Q: What does ML-r2SCAN+rVV10 give for the single-layer PtS2/Cr(110) interface?
A: The ideal work of separation (unrelaxed) is 2.63 J m-2.

Q: What does ML-r2SCAN+rVV10 give for the single-layer h-BN/TaC(100) interface?
A: The ideal work of separation (unrelaxed) is 0.42 J m-2.

Q: What does ML-r2SCAN+rVV10 give for the single-layer MoSi2N4/Ir(110) interface?
A: The ideal work of separation (unrelaxed) is 0.77 J m-2.

Task: estimate the ML-r2SCAN+rVV10 result for monolayer HfSe2 on TiC(100).
Answer: ideal work of separation (unrelaxed) 0.48 J m-2

Task: estimate the ML-r2SCAN+rVV10 result for the single-layer GaTe/TiTe2 interface.
Answer: ideal work of separation (unrelaxed) 0.24 J m-2

Task: estimate the ML-r2SCAN+rVV10 result for the single-layer SnSe2/Ti2CCl2 interface.
Answer: ideal work of separation (unrelaxed) 0.23 J m-2

Q: What does ML-r2SCAN+rVV10 give for monolayer GaTe on CoSi2(110)?
A: The ideal work of separation (unrelaxed) is 0.65 J m-2.

Q: What does ML-r2SCAN+rVV10 give for the single-layer MoTe2/PdTe2 interface?
A: The ideal work of separation (unrelaxed) is 0.31 J m-2.

Task: estimate the ML-r2SCAN+rVV10 result for the single-layer PtTe2/NbN(100) interface.
Answer: ideal work of separation (unrelaxed) 1.33 J m-2

Q: What does ML-r2SCAN+rVV10 give for the single-layer ZrNCl/PtTe interface?
A: The ideal work of separation (unrelaxed) is 0.23 J m-2.

Q: What does ML-r2SCAN+rVV10 give for the single-layer arsenene/NiSi2(111) interface?
A: The ideal work of separation (unrelaxed) is 0.73 J m-2.

Q: What does ML-r2SCAN+rVV10 give for the single-layer BiOI/TiSe2 interface?
A: The ideal work of separation (unrelaxed) is 0.24 J m-2.

Q: What does ML-r2SCAN+rVV10 give for the single-layer PtS2/Sn(101) interface?
A: The ideal work of separation (unrelaxed) is 0.48 J m-2.

Q: What does ML-r2SCAN+rVV10 give for the single-layer Bi2Se3/NbC(100) interface?
A: The ideal work of separation (unrelaxed) is 0.66 J m-2.

Task: estimate the ML-r2SCAN+rVV10 result for monolayer PdSe2 on Ru(11-20).
Answer: ideal work of separation (unrelaxed) 5.27 J m-2

Task: estimate the ML-r2SCAN+rVV10 result for monolayer PbI2 on ZrSiSe.
Answer: ideal work of separation (unrelaxed) 0.21 J m-2

Task: estimate the ML-r2SCAN+rVV10 result for the single-layer HfS2/Re(10-10) interface.
Answer: ideal work of separation (unrelaxed) 2.18 J m-2

Q: What does ML-r2SCAN+rVV10 give for the single-layer ZrSe3/In(101) interface?
A: The ideal work of separation (unrelaxed) is 0.85 J m-2.

Q: What does ML-r2SCAN+rVV10 give for the single-layer phosphorene/CoSi2(110) interface?
A: The ideal work of separation (unrelaxed) is 1.93 J m-2.

Task: estimate the ML-r2SCAN+rVV10 result for the single-layer TiS3/Fe(100) interface.
Answer: ideal work of separation (unrelaxed) 4.22 J m-2

Q: What does ML-r2SCAN+rVV10 give for the single-layer WSSe (S side down)/ZrSiTe interface?
A: The ideal work of separation (unrelaxed) is 0.28 J m-2.

Q: What does ML-r2SCAN+rVV10 give for the single-layer HfS2/RuAl(110) interface?
A: The ideal work of separation (unrelaxed) is 1.61 J m-2.

Task: estimate the ML-r2SCAN+rVV10 result for the single-layer BiOCl/Cd(10-10) interface.
Answer: ideal work of separation (unrelaxed) 0.27 J m-2

Q: What does ML-r2SCAN+rVV10 give for the single-layer SnS/Y(10-10) interface?
A: The ideal work of separation (unrelaxed) is 4.47 J m-2.